Formula, Theory, Remark, Energy of formation ΔE_f [eV per atom]
amorphous La40Hf32Zr28 oxide, ML-r2SCAN+rVV10, a learned potential made the glass, -3.75
Zr₀.₆₅Fe₀.₂₂Pd₀.₁₃ amorphous alloy, ML-r2SCAN, a learned potential made the glass, -0.09
amorphous Si68Al24Na8 oxide, ML-r2SCAN+rVV10, a learned potential made the glass, -2.99
amorphous Fe56Ba44 oxynitride with 42% N, ML-r2SCAN+rVV10, a learned potential made the glass, -1.62
Bi0.93Ta0.07Ox glass, ML-r2SCAN+rVV10, a learned potential made the glass, -1.45
a-In₀.₂₈Si₀.₃₈As₀.₃₄, ML-r2SCAN+rVV10, a learned potential made the glass, -0.12
a-Fe₀.₅₉B₀.₂₉C₀.₁₂, ML-r2SCAN, a learned potential made the glass, 0.11
a-Fe₀.₆₅Si₀.₃H₀.₀₅ (mass density 2.632 g cm⁻³), ML-r2SCAN+rVV10, a learned potential made the glass, 0.14
a-Si₀.₅₁Sr₀.₄₂Mg₀.₀₇O₁.₅₁, ML-r2SCAN+rVV10, a learned potential made the glass, -3.19
a-Na₀.₀₅Si₀.₈₆P₀.₀₉, ML-r2SCAN, a learned potential made the glass, 0.17
Ti₀.₄₈Zr₀.₃₃Zn₀.₁₉ amorphous alloy, ML-r2SCAN, a learned potential made the glass, 0.04
amorphous Zn53Ta24Sn19In4 oxide, ML-r2SCAN+rVV10, a learned potential made the glass, -2.11
amorphous W65Mo25B10, ML-r2SCAN, a learned potential made the glass, 0.31
"a-SiLaOxNy (Si:La = 70:30, O:N = 34:66)", ML-r2SCAN+rVV10, a learned potential made the glass, -1.95
a-Si₀.₅₄B₀.₃₆Sr₀.₁O₁.₇₂, ML-r2SCAN+rVV10, a learned potential made the glass, -2.87
a-Si₀.₇₂Al₀.₁₈Sn₀.₁O₁.₉₁, ML-r2SCAN+rVV10, a learned potential made the glass, -2.83
amorphous Sb15Te69Se16, ML-r2SCAN+rVV10, a learned potential made the glass, 0.05
Co₀.₆₉Fe₀.₁₂Ta₀.₀₅P₀.₁₄ amorphous alloy, ML-r2SCAN, a learned potential made the glass, -0.08
a-Si₀.₁₈Te₀.₅₄Se₀.₂₈, ML-r2SCAN+rVV10, a learned potential made the glass, -0.09
a-Si₀.₆₇B₀.₂₆Ca₀.₀₇O₁.₈, ML-r2SCAN+rVV10, a learned potential made the glass, -2.89
a-Ga₀.₁₈Ge₀.₀₈Te₀.₇₄, ML-r2SCAN+rVV10, a learned potential made the glass, -0.08
amorphous Sn40Si38S22 oxide, ML-r2SCAN+rVV10, a learned potential made the glass, -2.18
a-Ga₀.₀₇As₀.₅₃Te₀.₄, ML-r2SCAN+rVV10, a learned potential made the glass, 0.06
"a-WBOxNy (W:B = 91:9, O:N = 42:58)", ML-r2SCAN+rVV10, a learned potential made the glass, -1.25